Estimates for ideal, clean interfaces

With ML-estimated r²SCAN+rVV10, we obtain for Fd-3m ZrMo2(110) on P4/mmm PdHg(101) an ideal work of separation (W_sep) of 3.35 J/m^2.

Calculations on Pt(111) on B-ended Ta2B(001) (CuAl2 structure) with ML-estimated r²SCAN+rVV10 (remark: this method has passed no lab check, and failed one on pairs that react) yield a separation work of 4.8 J/m^2.

With ML-estimated r²SCAN+rVV10, we obtain for Cmcm CrB(111) on R-3m PdCoO2(01-12) an ideal work of separation (W_sep) of 2.78 J/m^2.

With ML-estimated r²SCAN+rVV10, we obtain for rhombohedral Ti₂O₃(112̄0) on top of trigonal Ti₂O(011̄1) an ideal work of separation (W_sep) of 2.63 J/m^2.

With ML-estimated r²SCAN+rVV10, we obtain for cubic TaC(100) on top of hexagonal Ti₂GaN(101̄1) an ideal work of separation (W_sep) of 2.16 J/m^2.

With ML-estimated r²SCAN+rVV10, we obtain for cubic Mo₃Ga(110) on top of rhombohedral KSmS₂(101̄4) (remark: this method failed a lab check: work of separation) an ideal work of separation (W_sep) of 1.74 J/m^2.

With ML-estimated r²SCAN+rVV10, we obtain for P42/mnm MgSb2O6(100) on I4/mmm Ba2ZnN2(001) an ideal work of separation (W_sep) of 1.21 J/m^2.

With ML-estimated r²SCAN+rVV10, we obtain for tetragonal Ta₂Se(001) on top of cubic HfC(100) an ideal work of separation (W_sep) of 0.91 J/m^2.

With ML-estimated r²SCAN+rVV10, we obtain for orthorhombic CaSO₄(100) on top of cubic Li₂S(111) an ideal work of separation (W_sep) of 0.38 J/m^2.

With ML-estimated r²SCAN+rVV10, we obtain for cubic CsCl(110) on top of cubic CsPbBr₃(100) an ideal work of separation (W_sep) of 0.44 J/m^2.

Calculations on hexagonal Mg(101̄0) on top of cubic C(100) with ML-estimated r²SCAN+rVV10 (remark: this method failed a lab check: work of separation) yield an ideal work of separation (W_sep) of 3.09 J/m^2.

With ML-estimated r²SCAN+rVV10, we obtain for orthorhombic BaCO₃(001) on top of orthorhombic Cu₂HgSiSe₄(110) an ideal work of separation (W_sep) of 0.36 J/m^2.

With ML-estimated r²SCAN+rVV10, we obtain for tetragonal Ta₃B₂(110) on top of hexagonal AuSn(101̄1) an ideal work of separation (W_sep) of 3.16 J/m^2.

With ML-estimated r²SCAN+rVV10, we obtain for tetragonal MoO₂(001) on top of cubic TaC(100) an ideal work of separation (W_sep) of 1.79 J/m^2.

With ML-estimated r²SCAN+rVV10, we obtain for Cmcm TaB(010) on I4/mmm Sr4As2O(101) (remark: this method failed a lab check: work of separation) an ideal work of separation (W_sep) of 1.57 J/m^2.

With ML-estimated r²SCAN+rVV10, we obtain for hexagonal NbSe₂(0001) on top of hexagonal Nb₄AlC₃(0001) an ideal work of separation (W_sep) of 2.49 J/m^2.